# Approximate values from a learned model

| compound | symmetry | functional | remark | estimated absorption onset relative to the band gap [eV] |
|---|---|---|---|---|
| Sc6Ca4O12Te | I-43m | ML-r²SCAN shifted to the HSE06 gap | - | 0.034 |
| C13H9AlCuCl6N | P-1 | ML-r²SCAN+rVV10 shifted to the HSE06 gap | - | 0.057 |
| PdRb2Br6 | Fm-3m | ML-r²SCAN+rVV10 shifted to the HSE06 gap | - | 0.637 |
| BiAgCaSe3 | P21/m | ML-r²SCAN+rVV10 shifted to the HSE06 gap | - | 0.517 |
| NaAuTeSe3 | Cm | ML-r²SCAN+rVV10 shifted to the HSE06 gap | - | 0.588 |
| K7MgBi2Ac15O30 | R32 | ML-r²SCAN shifted to the HSE06 gap | - | 0.492 |
| K3TaS3Se | R3m | ML-r²SCAN+rVV10 shifted to the HSE06 gap | - | 0.057 |
| PbCu4P2S8 | P-1 | ML-r²SCAN+rVV10 shifted to the HSE06 gap | - | 0.199 |
| PPbNF10 | P-1 | ML-r²SCAN+rVV10 shifted to the HSE06 gap | - | 0.111 |
| Rb2SbBr3F2 | P-1 | ML-r²SCAN+rVV10 shifted to the HSE06 gap | - | 0.126 |
| CsRb2F3 | Immm | ML-r²SCAN shifted to the HSE06 gap | - | 0.231 |
| LaBSe3 | Pna21 | ML-r²SCAN+rVV10 shifted to the HSE06 gap | - | 0.124 |
| Sr4Te3S | Cmmm | ML-r²SCAN+rVV10 shifted to the HSE06 gap | - | 0.678 |
| MgCu2SiS4 | I-42m | ML-r²SCAN shifted to the HSE06 gap | - | 0.103 |
| LiZrFeF7 | Pnna | ML-r²SCAN+U shifted to the HSE06 gap | - | 0.463 |
| CaNi2(P2S7)2 | P-31m | ML-r²SCAN+U shifted to the HSE06 gap | - | 0.068 |
| C15H12BrClN2O3 | Cc | ML-r²SCAN+rVV10 shifted to the HSE06 gap | - | 0.039 |
| TaHfGaN4 | P41 | ML-r²SCAN shifted to the HSE06 gap | - | 0.619 |
| NpNaK2S4 | P2/m | ML-r²SCAN+rVV10 shifted to the HSE06 gap | - | 0.177 |
| NaTm4Pt2S10 | C2/c | ML-r²SCAN shifted to the HSE06 gap | 4f levels left out | 0.101 |
| MoW3S8 | P-6m2 | ML-r²SCAN+rVV10 shifted to the HSE06 gap | - | 0.778 |
| YTlCs2I6 | C2 | ML-r²SCAN+rVV10 shifted to the HSE06 gap | - | 0.178 |
| PuThH4S2 | R3m | ML-r²SCAN shifted to the HSE06 gap | - | 0.096 |
| GdLaCs2S4 | P-3m1 | ML-r²SCAN+rVV10 shifted to the HSE06 gap | - | 0.252 |